Formula  Space group  System  Theory  Result
Hf3Zr9N2O4  F-43m  (110) surface  ML-DFT-r2SCAN  specific surface energy 1.92 J/m^2
Hf3Al  Pm-3n  (211) surface  ML-DFT-r2SCAN  work function Φ 3.73 eV